Hg2 S4 Si1 (I-4) by ML-B3LYP -> electronic permittivity 6.28